Estimates for ideal, clean interfaces

LaTe(100) on a CaCl₂(100) substrate was studied in ML-estimated r2SCAN+rVV10 (remark: this method failed a lab check: work of separation), where its work of separation equals 0.3 J/m^2. CuAlSe₂(101) on a Sr₂TiO₄(110) substrate was studied in ML-estimated r2SCAN+rVV10, where its work of separation equals 1.5 J/m^2. Within ML-estimated r2SCAN+rVV10, P63/mmc Zr2InN(0001) on Fm-3m Al(100) is found to have a work of separation of 3.8 J/m^2. Ta₅B₆(010) on a CaF₂(110) substrate was studied in ML-estimated r2SCAN+rVV10 (remark: this method failed a lab check: work of separation), where its work of separation equals 0.6 J/m^2.